{"formula": "amorphous Zn0.73Ga0.18In0.09O1.135", "xc": "ML-r²SCAN+rVV10", "remark": "a learned potential made the glass", "density [g/cm3]": 5.61}
{"formula": "ZnGa2PbN4(100) surface", "sg": "No. 31", "xc": "ML-r²SCAN", "surface energy γ [J m⁻²]": 1.47}
{"formula": "Ca2Ni3O8(110) surface", "sg": "No. 12", "case": "from the bulk band edges", "xc": "ML-r²SCAN+U", "ionization potential (IP) [eV]": 5.67}
{"formula": "monoclinic Cu2SnS3", "case": "Al_Sn", "xc": "ML-r²SCAN with HSE06 band edges", "remark": "further charges may be stable", "acceptor ionization energy (0/−) [eV]": 0.02}